Estimates for ideal, clean interfaces

We ran ML-r2SCAN+rVV10 on diyttrium carbide (0001) [R3̄m] grown on copper monotelluride (001) [Pmmn] and found that its ideal work of separation (W_sep) is 2.15 J/m^2. When Pd₇Se₄(010) [P2₁2₁2] grown on TiGa₃(101) [I4/mmm] is calculated with ML-r2SCAN+rVV10, the ideal work of separation (W_sep) is 2.99 J/m^2.